Machine-learning estimates, not calculations

Formula	Case	Theory	Remark	Result
polar orthorhombic HfO2	nearest-neighbor pair of Ti on the Hf site and S replacing an O atom	surrogate HSE06	shallow levels aren't counted	depth of the 0/-1 level below the CBM 2.19 eV
monoclinic ZrO2	one La atom in place of a host Zr atom and Se substituting for O side by side	estimated HSE06	shallow levels aren't counted	(+3/+1) level measured from the valence band maximum 1.1 eV